To the reader: each result here is what a machine-learned model estimates the named functional would give, not a calculation or measurement. Some random noise has been added.

For the interfacial segregation energy (energy at the preferred interface site, taking the semiconductor interior as zero) of C occupying one Si site located at the Si(111)/Rh boundary (remark: an idealized interface), ML-estimated r2SCAN yields -0.1 eV.
The ML-estimated r2SCAN prediction for the best-site segregation energy of an interstitial Ni atom in the interfacial region of Na/SiGe(110) (remark: an idealized interface) is -1.2 eV.
[ML-estimated r2SCAN] The segregation energy (energy change on moving the dopant from inside the semiconductor to its most stable interface site) for the B_Si substitutional defect at the junction of amorphous Lu0.8Ti0.2O1.6 and Si(001) (remark: an idealized interface; a learned potential made the glass) is about -0.37 eV.
Here the interfacial segregation energy for As at a site normally held by Si at an interface site in the ScSi (CrB type)/Si(111) stack (remark: an idealized interface) is given by ML-estimated r2SCAN as -1.4 eV.
ML-estimated r2SCAN+rVV10 | the Cr(110)/Na2O(111) (antifluorite structure) stack with S at a dose of 1.3e15 cm^-2 between the layers (remark: this method failed a lab check: a work of adhesion's change between two substrates) | film-substrate work of separation (including relaxation, with the impurity remaining on the surface where it is more stable) | 0.4 J/m²
Within the ML-estimated HSE06 approximation, the defect-defect binding energy for C on the Zn sublattice directly beside the Y-on-Zn substitution in ZnS (F-43m) (remark: all defects neutral) takes the value 2.0 eV.
We report the ML-estimated HSE06 binding energy of the added interstitial for the complex formed when Al at an interstitial site joins a monovacancy with one Se substituted in its first shell in Si (remark: all defects neutral) as 5.18 eV.
The binding energy for SiGe with substitutional In on the Si site sitting right next to one vanadium atom in an interstitial position (remark: all defects neutral), according to ML-estimated HSE06, is 1.34 eV.
What does ML-estimated r2SCAN give for the segregation energy (energy change on moving the dopant from inside the semiconductor to its most stable interface site) of the Pd_i defect at the junction of Ni2Si and Ge(110) (remark: an idealized interface)? -1.6 eV.
If you need the segregation energy (dopant energy at the best interface site minus that inside the semiconductor) for the Zn_i defect located at the Si(110)/VGe2 boundary (remark: an idealized interface), ML-estimated r2SCAN gives about -1.9 eV.
Going by ML-estimated HSE06, the pair binding energy for Ge (Fd-3m) containing the Cu_Ge substitutional defect and the Mo-on-Ge substitution as nearest neighbours (remark: all defects neutral) should be 0.3 eV.
Turning to interstitial vanadium at the buried interface of CuS2-covered Si(001) (remark: an idealized interface), the ML-estimated r2SCAN bulk-to-interface transfer energy (dopant energy at the best interface site minus that in the semiconductor) amounts to about -2.7 eV.
For the pairing energy (isolated neutral defects minus neutral pair, positive if bound) for the nearest-neighbour pair of the vanadium interstitial and a single S interstitial in SiGe, ordered as zinc blende (the real alloy is random), the ML-estimated HSE06 value is 1.04 eV.
The full dissociation energy (cost of separating the cluster into a vacancy and individual dopants, all neutral) obtained with ML-estimated HSE06 for the dopant-decorated vacancy In2P2V in Si is 6.3 eV.
Note on the Nb interstitial trapped at a single O vacancy in monoclinic HfO2: defect binding energy (pair and separate parts all uncharged, positive means bound) with ML-estimated HSE06 is 1.3 eV.
In ML-estimated HSE06, the neutral-state binding energy associated with the 1NN complex of an empty La lattice site with the Ti_Al substitutional defect in LaAlO3 (R-3c) is 3.9 eV.
With exchange and correlation described by ML-estimated r2SCAN, the interface segregation energy for Ga occupying one Si site at the interface of NbGe2 (CrSi2 type) on Si(111) (remark: an idealized interface) is -1.2 eV.
[ML-estimated HSE06] The pairing energy (isolated neutral defects minus neutral pair, positive if bound) for a vacant Hf site in HfO2 (Pca21) after capturing the O_i defect is about 3.35 eV.
